AlNb₉TiZr₂ (P2₁/m) / ML-DFT (r2SCAN) / reflectance at 550 nm 57.8 %
ScCuAg₂ (I4/mmm) / ML-DFT (r2SCAN) / ħω_p (intraband, unscreened) 4.84 eV
GdWB4 (I-4) / ML-DFT (r2SCAN) / max. phononic bandgap width 149 cm⁻¹
AmLi₇O₆ (R3) / ML-r2SCAN shifted to the HSE06 gap / optical absorption edge at 1 μm⁻¹ (direct transitions only) 3.11 eV
Bi₂ZnMnSb₂O₈ (Pbcn) / ML-r2SCAN+U / lattice vibrational free energy at 298 K 12 meV atom⁻¹
Ga₂RhNiBa (I-4m2) / ML-DFT (r2SCAN) / smallest eigenvalue of the unscreened plasma frequency tensor 3.27 eV
Nb₂CrLiO₇ (P2₁), calculated at 300 K / ML-r2SCAN+U / median mean free path of heat-carrying phonons 38 nm
Sr₂K₂Si₂O₇ (P-31m) / ML-r2SCAN shifted to the HSE06 gap / η_max of an ideal 0.5 μm thick solar cell (direct transitions only) 0.0 %